Rough figures, taken from calculations and perturbed at random

monoclinic HfO2 (P21/c), single Ba atom replacing Hf and a single Sr atom replacing Hf on neighbouring sites by approximate HSE06 -> -2/-4 thermodynamic level below the CBM 3.14 eV
4H-silicon carbide (P6₃mc, No. 186), vanadium incorporated on the Si sublattice by approximate HSE06 -> (0/-1) acceptor level above the valence band 1.73 eV